Approximate values from a learned model for materials that may not exist (not first-principles results)

Mg$_7$Al$_{11}$InGa$_2$ (C2/m) by ML-DFT-r2SCAN → rigidity modulus 24.8 GPa
Rb4Na8Al12Si3Sn9 (R3m) by ML-DFT-r2SCAN → rigidity modulus 24.3 GPa
TaGaAl$_2$ (I4/mmm) by ML-DFT-r2SCAN → rigidity modulus 111 GPa
Cu8Al4CrGeO14 (Cm) by ML-DFT-r2SCAN → rigidity modulus 62 GPa
Ca$_4$ZnAl (P-6m2) by ML-DFT-r2SCAN → rigidity modulus 15.3 GPa
MgSc$_5$O$_8$ (R-3m) by ML-DFT (LDA) → rigidity modulus 74 GPa
Ca$_6$IrSb$_2$ (P-62m) by ML-DFT-r2SCAN → rigidity modulus 24.8 GPa
CsYSc$_4$Zr$_2$N$_8$ (R-3m) by ML-DFT-r2SCAN → rigidity modulus 109 GPa